Machine-learning estimates, not calculations

Calculations on rhombohedral Zr3O(10-11)/orthorhombic cadmium diphosphide (100) with ML-estimated r2SCAN+rVV10 (remark: this method failed a lab check: work of separation) yield a work of separation of 2.24 J/m².